Machine-learning estimates for materials that may not exist (not calculations).

ML-r²SCAN+rVV10 run on amorphous 63.2SiO₂-33.2ZrO₂-3.6P₂O₅ (mol%) (remark: a learned potential made the glass) finished: mass density ρ_m = 3.1 g/cm³
ML-r²SCAN+rVV10 run on amorphous Te90Ge10 oxide (remark: a learned potential made the glass) finished: mass density ρ_m = 5.5 g/cm³
ML-r²SCAN+rVV10 run on amorphous 40SnO₂-29ZnO-22ZrO₂-9MgO (mol%) (remark: a learned potential made the glass) finished: mass density ρ_m = 5.9 g/cm³
ML-r²SCAN+rVV10 run on amorphous 62.1SiO₂-21.4P₂O₅-16.6Sc₂O₃ (mol%) (remark: a learned potential made the glass) finished: mass density ρ_m = 2.6 g/cm³
ML-r²SCAN+rVV10 run on amorphous 72.4HfO₂-25.5GeO₂-2Ta₂O₅ (mol%) (remark: a learned potential made the glass) finished: mass density ρ_m = 8.1 g/cm³
ML-DFT-r2SCAN run on Ni₄₈Ge₂₅Nb₁₅W₁₂ metallic glass (remark: a learned potential made the glass) finished: mass density ρ_m = 10.1 g/cm³
ML-r²SCAN+rVV10 run on a-Ag₁₇Lu₂₄P₁₀Se₄₉ (remark: a learned potential made the glass) finished: mass density ρ_m = 7.3 g/cm³
ML-r²SCAN+rVV10 run on amorphous 55.1Y₂O₃-42.5ZrO₂-2.4Nb₂O₅ (mol%) (remark: a learned potential made the glass) finished: mass density ρ_m = 5.2 g/cm³
ML-DFT-r2SCAN run on a-Nb₁₀Zr₁₀Si₆₀B₂₀ (remark: a learned potential made the glass) finished: mass density ρ_m = 4.8 g/cm³
ML-DFT-r2SCAN run on a-Zn₂₃Ni₃₄P₂₁B₂₂ (remark: a learned potential made the glass) finished: mass density ρ_m = 6.2 g/cm³
ML-DFT-r2SCAN run on Pt₅₇Mn₃₄B₉ metallic glass (remark: a learned potential made the glass) finished: mass density ρ_m = 13.1 g/cm³
ML-r²SCAN+rVV10 run on a-Ge₆S₈₀Se₁₁Te₃ (remark: a learned potential made the glass) finished: mass density ρ_m = 2.5 g/cm³
ML-r²SCAN+rVV10 run on a-Te₂₂Ga₁₇S₆₁ (remark: a learned potential made the glass) finished: mass density ρ_m = 3.7 g/cm³
ML-r²SCAN+rVV10 run on amorphous 62.6Ta₂O₅-37.4SrO (mol%) (remark: a learned potential made the glass) finished: mass density ρ_m = 7.1 g/cm³
ML-r²SCAN+rVV10 run on amorphous Sb11Ge12Te59Se18 (remark: a learned potential made the glass) finished: mass density ρ_m = 5.4 g/cm³
ML-r²SCAN+rVV10 run on amorphous Sb11Zr16Se73 (remark: a learned potential made the glass) finished: mass density ρ_m = 4.9 g/cm³
ML-r²SCAN+rVV10 run on amorphous Ge31S51Se18 (remark: a learned potential made the glass) finished: mass density ρ_m = 3.0 g/cm³
ML-r²SCAN+rVV10 run on amorphous Y67Hf25Si8 oxynitride with 50% N (remark: a learned potential made the glass) finished: mass density ρ_m = 6.2 g/cm³
ML-r²SCAN+rVV10 run on amorphous Sn67Ga22Ge11 oxide (remark: a learned potential made the glass) finished: mass density ρ_m = 6.1 g/cm³
ML-r²SCAN+rVV10 run on amorphous 96SiO₂-4BaO (mol%) (remark: a learned potential made the glass) finished: mass density ρ_m = 2.4 g/cm³
ML-r²SCAN+rVV10 run on amorphous 59ZrO₂-41MgO (mol%) (remark: a learned potential made the glass) finished: mass density ρ_m = 4.7 g/cm³
ML-r²SCAN+rVV10 run on amorphous Mo81B13Al6 oxynitride with 67% N (remark: a learned potential made the glass) finished: mass density ρ_m = 5.6 g/cm³
ML-r²SCAN+rVV10 run on amorphous 67TiO₂-26ZrO₂-7HfO₂ (mol%) (remark: a learned potential made the glass) finished: mass density ρ_m = 4.8 g/cm³
ML-r²SCAN+rVV10 run on a-Sc₅₃As₁₈Se₂₉ (remark: a learned potential made the glass) finished: mass density ρ_m = 4.3 g/cm³
ML-DFT-r2SCAN run on Fe₄₈Co₃₇Zr₈Sc₇ metallic glass (remark: a learned potential made the glass) finished: mass density ρ_m = 7.5 g/cm³
ML-DFT-r2SCAN run on Cu₄₂B₂₃Co₂₁Cr₁₄ metallic glass (remark: a learned potential made the glass) finished: mass density ρ_m = 7.8 g/cm³
ML-r²SCAN+rVV10 run on amorphous 67.4SiO₂-12.4B₂O₃-20.2ZrO₂ (mol%) (remark: a learned potential made the glass) finished: mass density ρ_m = 2.7 g/cm³
ML-r²SCAN+rVV10 run on a-Ge₃₈Si₁₃Se₄₉ (remark: a learned potential made the glass) finished: mass density ρ_m = 4.3 g/cm³
ML-r²SCAN+rVV10 run on amorphous 35.9P₂O₅-59.2ZrO₂-4.9Ta₂O₅ (mol%) (remark: a learned potential made the glass) finished: mass density ρ_m = 3.9 g/cm³
ML-r²SCAN+rVV10 run on amorphous Al76Ge13Co8Si3 oxide (remark: a learned potential made the glass) finished: mass density ρ_m = 3.6 g/cm³
ML-DFT-r2SCAN run on a-N₅₇Al₄₃ (remark: a learned potential made the glass) finished: mass density ρ_m = 3.3 g/cm³
ML-DFT-r2SCAN run on La₄₅Mo₄₉Ru₆ metallic glass (remark: a learned potential made the glass) finished: mass density ρ_m = 7.6 g/cm³